Properties predicted by machine learning for real and hypothetical materials (not calculations)

Formula, Symmetry, System, Functional, Remark, Result
tetragonal NbPd3(001) contact to cubic Cu3NbS4(100), -, -, ML-r2SCAN+rVV10 with HSE06 band edges, this method failed a lab check, n-type SBH 0.9 eV
AgTaO3/CaTiO3 heterostructure on a (001) BiScO3 substrate, -, -, an ML model of a dielectric-dependent hybrid with spin–orbit coupling, this method failed a lab check, conduction band offset ΔEc (positive if lower in AgTaO3) -0.1 eV
RbZrBO4, Pnma, -, ML-HSE06, -, predicted bandgap 5.6 eV
PtGeSe, Pca21, point defect Cl(Se), ML-DD-RSH-CAM, further charges may be stable, (1+/0) level relative to the valence band maximum 0.7 eV
ZnCdGa2Cu2Se6, P-1, -, ML-r²SCAN, -, shear modulus 25 GPa
CuNiS2, I-42d, (110) surface, ML-r²SCAN, -, surface energy 0.6 J m⁻²
BaAg4CSe3S4, P1, -, ML-r2SCAN+rVV10, -, static k value 12
Br in Ru at 550 K, -, -, ML-r²SCAN, -, grain boundary segregation free energy -1.6 eV
CaBeAlSiSb, P3m1, -, ML-r²SCAN, -, predicted bandgap 0.1 eV
Ca5Hf3Ti2Ga5(111) surface, Cmmm, -, ML-r²SCAN, -, work function 3.1 eV
Fe, Im-3m, single platinum impurity atom, ML-r²SCAN, -, solution energy E_sol (elemental solute reference) -0.3 eV
TaMn3Ni12(114) surface, P4/mmm, -, ML-r²SCAN, -, E_ads(Cl) from r2SCAN -2.0 eV
Pt3Ge2, P-3m1, -, ML-r²SCAN, without LO-TO splitting, highest optical phonon frequency at Γ 226 cm^-1
Mn3AlGe2(100) surface, Cmmm, -, ML-RPBE, -, RPBE ΔE_ads(*O) -0.7 eV
Ba(110) on NaCl(001) (rock salt structure), -, -, ML-r2SCAN+rVV10, this method failed a lab check, interface separation energy 0.2 J m⁻²
As42Se32Sn17Ge9 glass, -, -, ML-r2SCAN with HSE06's shift, a learned potential made the glass; this method failed a lab check, predicted E_Tauc 0.7 eV